Predictions of a model fitted to DFT for known or invented materials.

Compound & Functional & Remark & W$_{sep}$ [J/m2] \\
\hline
Au(001) bonded to C54-type TiSi$_{2}$(010) & ML-r²SCAN+rVV10 & this method failed a lab check & 2.77 \\
Ir(001) bonded to Ni$_{2}$Si(100) & ML-r²SCAN+rVV10 & this method failed a lab check & 4.70 \\
RuAl(110) on Al-ended Ti2AlN(0001) (211 MAX structure) & ML-r²SCAN+rVV10 & this method failed a lab check & 4.11 \\
Re(0001) bonded to V$_{2}$O$_{5}$(001) & ML-r²SCAN+rVV10 & this method failed a lab check & 1.58 \\
Al(111) on IrO2(101) (rutile structure) & ML-r²SCAN+rVV10 & this method failed a lab check & 3.87 \\
Mg(0001) bonded to Re-terminated ReB$_{2}$(0001) & ML-r²SCAN+rVV10 & this method failed a lab check & 2.75 \\
TiAl(101) bonded to NaTaO$_{3}$(001) & ML-r²SCAN+rVV10 & this method failed a lab check & 1.79 \\
Nb(110) on MgGa2O4(001) (spinel structure) & ML-r²SCAN+rVV10 & this method failed a lab check & 1.55 \\